| crystal | space group | theory | electronic DOS at the Fermi energy [per eV per atom] |
|---|---|---|---|
| In2Ag5Pt2Au4 | I4/mmm | ML-DFT (r2SCAN) | 0.29 |
| V₆NbMn₃ | P2₁/m | ML-DFT (r2SCAN) | 0.7 |
| TiNb₃Ru₄ | P4/mmm | ML-DFT (r2SCAN) | 0.8 |
| Sr₃Mg₄O₄ | Immm | ML-DFT (r2SCAN) | 0.19 |
| Mg₂CoSn₂ | C2/m | ML-DFT (r2SCAN) | 0.40 |
| PrFe₅Si₂C₂ | P-6m2 | ML-DFT (r2SCAN) | 0.41 |
| Y6MgGe4 | Cmcm | ML-r²SCAN+rVV10 | 0.48 |
| Sr₂RuO₅ | P4/mmm | ML-DFT (r2SCAN) | 0.26 |
| MgMo₂Cu₄ | I4/mmm | ML-DFT (r2SCAN) | 0.45 |
| TiIrAl₂ | Cmcm | ML-DFT (r2SCAN) | 0.47 |
| LuPtP | P-6m2 | ML-DFT (r2SCAN) | 0.32 |
| Pd₂Zn₃Al | C2/c | ML-DFT (r2SCAN) | 0.25 |
| Nb₃Mo₅ | Cmmm | ML-DFT (r2SCAN) | 0.50 |
| CaHfZn₁₇ | R3m | ML-DFT (r2SCAN) | 0.22 |
| Ca₂Pd₆TaSb | R-3m | ML-DFT (r2SCAN) | 0.41 |
| SrAlGe₃ | I4mm | ML-DFT (r2SCAN) | 0.29 |
| La₂MgV₆Ga₃Ag₄Au₉ | P-4m2 | ML-DFT (r2SCAN) | 0.48 |
| Pt₁₃Pd₂ | P-1 | ML-DFT (r2SCAN) | 1.5 |
| Ca₃Cu₂Si₈Ge₈Pt₃ | Cm | ML-DFT (r2SCAN) | 0.17 |
| Ba₄Ca₅Ga₈SiIr₄ | Cc | ML-DFT (r2SCAN) | 0.60 |
| Ba₄Sn₄Au₄Se₉O₃ | I4mm | ML-r²SCAN+rVV10 | 0.17 |
| Ag₁₅Pd₄ | I-43d | ML-DFT (r2SCAN) | 0.25 |
| Ta2NiPt3 | Pmm2 | ML-DFT (r2SCAN) | 0.54 |
| CaLa₃Au₄ | I4/mmm | ML-DFT (r2SCAN) | 0.71 |
| Ca₅AlZn₆ | Cmmm | ML-DFT (r2SCAN) | 0.50 |
| AlSi | P-3 | ML-DFT (r2SCAN) | 0.16 |
| BaCaZn₂Al₂ | P-3m1 | ML-DFT (r2SCAN) | 0.43 |
| Ta8CoSi3 | P4/nnc | ML-DFT (r2SCAN) | 0.55 |
| Ba₂Pd₆CuP | R-3m | ML-DFT (r2SCAN) | 0.20 |
| LaMg₂Ag₃ | Cmcm | ML-DFT (r2SCAN) | 0.56 |
| Mn₁₅Nb₁₆Al₃V₂Ru₂ | Pmma | ML-DFT (r2SCAN) | 0.55 |
| Y₂Rh₂Si | C2/c | ML-DFT (r2SCAN) | 0.67 |